A fitted model's guesses (not first-principles results):

ML-r2SCAN predicts that orthorhombic ScRu2Al10 (space group Cmcm) has a reflectance at the dip of 53 %. ML-r2SCAN predicts that tetragonal Ba2PtIn3Ge4 (space group P-4m2) has an elastic modulus c33 of 93 GPa. ML-r2SCAN gives rhombohedral Ca2Si5 (space group R-3m) a reflectivity (633 nm) of 45 %. ML-r2SCAN+rVV10 gives Pb(111) on CaZrO3(001) (orthorhombic perovskite structure) (remark: this method failed a lab check) a contact angle θ of 82 °. ML-r2SCAN gives orthorhombic Au4SiMn (space group Pnma) a hyperbolic spectral bandwidth Δ(ħω) of 0.00 eV. ML-r2SCAN+rVV10 predicts that monoclinic NiAuAs3 (space group P21/m) has an interband ε2 at 2 eV of 24. ML-r2SCAN+U shifted to the HSE06 gap gives trigonal Li2AlCd2RuF12 (space group P-31c) a photon energy at which the direct absorption coefficient reaches 1 μm⁻¹ of 4.4 eV. ML-r2SCAN+rVV10 gives amorphous 75.3SnO2·14.1B2O3·3.5La2O3·7.1ZnO (remark: a learned potential made the glass) a mean nearest-neighbour bond distance of 2.02 Å. ML-r2SCAN gives monoclinic CaMgS8O26 (space group C2/c) a mdh* of 17 mₑ. ML-r2SCAN gives Y3MgZn2 (space group P4/mmm) a lowest plasmon energy ħω_pl of 12 eV. ML-r2SCAN gives monoclinic RbBPO4F (space group Cc) an elastic modulus c12 of 22 GPa. ML-DD-r2SCANH with spin-orbit coupling predicts that Cu2PtO4 (space group I41/a) has a bandgap difference (lowest direct − fundamental, DD-r2SCANH) of 0.05 eV. ML-r2SCAN predicts that rhombohedral Mg2Ir3W (space group R-3m) has a mean imaginary part of the interband dielectric function from 800 to 2500 nm of 36. ML-r2SCAN predicts that neutral V_{W} in tetragonal AgWPt2 (space group P4/mmm) has a M_tot(with vacancy) − M_tot(pristine) of 0.00 μB. ML-r2SCAN predicts that hexagonal Rh2Ga3 (space group P63/mmc) has a solar absorptance of an opaque sample of 40 %. ML-r2SCAN with HSE06 band edges predicts that interstitial Li in CaSiN2 (space group Pbca) (in the growth that favours it most) (remark: further charges may be stable) has a ΔEf(q = +1) with the Fermi energy at the VBM of -1.1 eV.